All results below come from a machine-learned surrogate that estimates what the named method would give; none is a calculation or measurement. Some random noise has been added.

In this work, the binding energy (neutral pair relative to its separate neutral parts, positive if bound) for an extra Li atom between lattice sites next to one Ga atom in place of a host Ce atom in fluorite CeO2 at the ML-estimated HSE06 level is 1.6 eV.
The value we adopt for the ML-estimated HSE06 pair binding strength (energy by which the neutral pair lies below its separate neutral constituents) of Cd at a site normally held by Si directly beside Cu at an interstitial site in SiGe, ordered as zinc blende (the real alloy is random) is 1.69 eV.
In the ML-estimated HSE06 description of the N interstitial next to Al at a site normally held by Ga in Ga2O3, the defect binding energy (pair and separate parts all uncharged, positive means bound) is 1.1 eV.
For the interfacial segregation energy for the W interstitial at an interface site in the Al/Ge(001) stack (remark: an idealized interface), the ML-estimated r2SCAN value is about -4.6 eV.
The neutral-pair binding energy that ML-estimated HSE06 assigns to Al on the In sublattice with Cl on the O sublattice as its nearest neighbour in bixbyite In2O3 is 0.45 eV.
In ML-estimated HSE06, the pair binding energy associated with the nearest-neighbour configuration of substitutional Al on the Si site and C on a host lattice site in silicon (remark: all defects neutral) is 0.57 eV.
We report the ML-estimated r2SCAN segregation energy (final minus initial energy as the dopant leaves the semiconductor interior for the best interface site) for the P-on-Si substitution at the junction of MoN and Si(001) (remark: an idealized interface) as about -0.8 eV.
In the case of the nearest-neighbour configuration of an interstitial Ni atom and Cd on the Ge sublattice in Ge (Fd-3m), the binding energy (energy released when two neutral defects form a neutral pair) from ML-estimated HSE06 is 1.33 eV.
Method: ML-estimated HSE06; property: pair binding energy (energy of the isolated neutral defects minus that of the neutral pair); structure: the Zn-on-Ti substitution and one Ag atom in an interstitial position on neighbouring sites in TiO2 (P42/mnm); value: 3.3 eV.
Method: ML-estimated r2SCAN+rVV10; property: interfacial work of separation (both surfaces relaxed, impurity retained by the one that binds it more strongly); structure: Ir(001)/zircon-type ZrSiO4(100) with S at 0.38 monolayer coverage between film and substrate (remark: this method failed a lab check: a work of adhesion's change between two substrates); value: 0.37 J/m2.
